Properties predicted by machine learning for possibly hypothetical materials (not first-principles results).

MnLiRb$_{2}$F$_{6}$ (I4/m, No. 87) | ML-r²SCAN+U (remark: without LO-TO splitting) | highest optical phonon frequency at Γ: 567 cm⁻¹
Bi$_{2}$AgMg (P3m1, No. 156) | ML-r²SCAN+rVV10 | formation enthalpy: 0.0 eV/atom
AlMgAsS (P3m1, No. 156) | ML-r²SCAN+rVV10 | formation enthalpy: -1.1 eV/atom
Pt$_{2}$Fe$_{3}$Ga$_{6}$Mn$_{4}$Sr$_{2}$ (Pmma, No. 51) | ML-rev-vdW-DF2 | estimated electronic band gap: 0.0 eV
BiSn$_{4}$In$_{7}$ (C2/m, No. 12) | ML-r²SCAN | bulk modulus B: 42 GPa
SrZrO$_{3}$–Sr$_{0.5}$Pb$_{0.5}$Hf$_{0.75}$Sn$_{0.25}$O$_{3}$ heterointerface, (001) orientation, at the in-plane lattice constant of PrScO$_{3}$ | an ML model of a dielectric-dependent hybrid+SOC (remark: this method failed a lab check) | barrier height for electrons going from SrZrO$_{3}$ to Sr$_{0.5}$Pb$_{0.5}$Hf$_{0.75}$Sn$_{0.25}$O$_{3}$: -0.5 eV
CoReTi$_{2}$ (311) surface (Fm$\bar{3}$m, No. 225) | ML-r²SCAN | surface energy per unit area: 3.0 J m-2
RhNb$_{4}$C$_{2}$Sb (P$\bar{6}$m2, No. 187) | ML-r²SCAN | formation enthalpy: -0.5 eV/atom